A (131) slab of Cs2GeSe2S [C2/m] was studied in ML-r2SCAN+D4, where its VBM depth below vacuum equals 4.59 eV.
A (110) slab of KScS4 [P4/nbm] was studied in ML-r²SCAN, where its VBM depth below vacuum equals 4.37 eV.
Within ML-r2SCAN+rVV10, a (100) slab of Tl4TiTe4 [P4_2/n] is found to have a VBM depth below vacuum of 4.80 eV.
Within ML-r2SCAN+rVV10, the (1-10) surface of VZn5In2S9 [P1] is found to have a VBM depth below vacuum of 5.01 eV.
The (20-23) surface of MgTe [P63/mmc] was studied in ML-r2SCAN+rVV10, where its VBM depth below vacuum equals 5.24 eV.
Within ML-r2SCAN+rVV10, a (110) slab of RbInTe2 [I-42d] is found to have a VBM depth below vacuum of 4.90 eV.
Within ML-r²SCAN, a (0001) slab of LiYSe2 [R-3m] is found to have a VBM depth below vacuum of 4.72 eV.
The (100) surface of Li2Ge2Sn2N9 [Pbcn] was studied in ML-r²SCAN, where its VBM depth below vacuum equals 5.06 eV.
A (31-1) slab of LaV3O9 [C2/m] was studied in ML-r2SCAN+rVV10, where its VBM depth below vacuum equals 7.78 eV.
A (01-1) slab of Co6TeO12 [P-1] was studied in ML-r²SCAN, where its VBM depth below vacuum equals 6.36 eV.
A (0001) slab of Na2BaSe2 [P-3m1] was studied in ML-r²SCAN, where its VBM depth below vacuum equals 3.97 eV.
A (01-12) slab of alpha-gallium(III) fluoride was studied in ML-r2SCAN+U, where its VBM depth below vacuum equals 10.19 eV.
Within ML-r²SCAN, the (001) surface of ZnInGaSe2S2 [C2] is found to have a VBM depth below vacuum of 6.01 eV.
Within ML-r²SCAN, the (10-1) surface of K2NaV9O24 [P-1] is found to have a VBM depth below vacuum of 7.26 eV.
Within ML-r²SCAN, a (001) slab of CsNaCo2Re2O10 [P4/nmm] is found to have a VBM depth below vacuum of 3.57 eV.
Within ML-r²SCAN, a (001) slab of ZnIn2GeN4 [P2_1] is found to have a VBM depth below vacuum of 5.26 eV.